Estimates, from a fitted model

ML-estimated Debye temperature Θ_D [K]:
O0.1V1.9Al20.2, 433
intermetallic Ni₀.₄₇Co₀.₅₃, 459
intermetallic Ti₃In, 357
Ti₂AlC₀.₆₃N₀.₃₇, 717
Sr0.9Pt0.1Ca2 (space group P-3m1), 186
Cd0.95Sn0.05F2, 316
CuRh2Se2.99Te1.01, 192
Ca7.12Ni6.88P7, 390